Surrogate-model predictions

crystal, method, remark, work of separation [J/m²]
Fe(110) bonded to rock salt-structured ZrN(110), estimated r²SCAN+rVV10, "this method has passed no lab check, and failed one on pairs that react", 3.79